ML estimates for materials that may not exist (not calculations)

| formula | space group | functional | free-carrier plasma frequency [eV] |
|---|---|---|---|
| BiAg₁₄Ca₇As₇P₇ | P4/nmm | ML-r2SCAN+rVV10 | 3.2 |
| Zn₄CoPd₃ | Pmmm | ML-DFT (r2SCAN) | 4.6 |
| V₄Ag₅Ge₂Pd₅ | Cm | ML-DFT (r2SCAN) | 2.3 |
| Cu₅IrSi₂ | Cm | ML-DFT (r2SCAN) | 5.1 |
| BaLaIn2 | Cmcm | ML-DFT (r2SCAN) | 2.2 |
| WCo2Ga3 | Pmc21 | ML-DFT (r2SCAN) | 2.3 |
| TaSr₂P₃ | Cmcm | ML-r2SCAN+rVV10 | 1.9 |
| La₄PNS₂ | P2/m | ML-DFT (r2SCAN) | 3.5 |
| Ga2CoPt2CuIn2 | P-4m2 | ML-DFT (r2SCAN) | 5.6 |
| Zn₅Rh₅Y₂ | Pmmm | ML-DFT (r2SCAN) | 4.3 |
| Zn₅Hf₄La | P4/mmm | ML-DFT (r2SCAN) | 2.7 |
| YCu4Ge2 | P42/mnm | ML-DFT (r2SCAN) | 4.3 |
| TaNb6W3 | C2/m | ML-DFT (r2SCAN) | 6.5 |
| Ga₂PdHo | Cmcm | ML-DFT (r2SCAN) | 4.4 |
| IrLaGe₂ | Cmcm | ML-DFT (r2SCAN) | 4.5 |
| InCu₃La₄ | Pmm2 | ML-DFT (r2SCAN) | 2.7 |
| CrSr₃O | Cmcm | ML-DFT (r2SCAN) | 1.8 |
| HgZrFe17 | R3m | ML-DFT (r2SCAN) | 3.4 |
| Ba5Os2Bi2 | Cmce | ML-r2SCAN+rVV10 | 1.3 |
| Sc₂SiPd | P4/mmm | ML-DFT (r2SCAN) | 4.3 |
| Ga8Si | R-3 | ML-DFT (r2SCAN) | 9.3 |
| U10Bi5Te16S8 | R3m | ML-DFT (r2SCAN) | 0.7 |
| Al₂Fe₉V | P4/mmm | ML-DFT (r2SCAN) | 3.3 |
| Pd₂AsTe₅ | P1 | ML-r2SCAN+rVV10 | 3.0 |